Rough figures, taken from calculations and perturbed at random

Crystal & Space group & System & Theory & Result \\
\hline
monoclinic HfO2 & P21/c & N on O's site next to interstitial Cu & approximate HSE & (2+/+) double donor level above the valence band 1.59 eV \\
silicon carbide & F$\bar{4}$3m, cubic & copper diffusing interstitially, 3C, +1 charge state & approximate HSE & migration energy (E$_m$) for three-dimensional transport 1.72 eV \\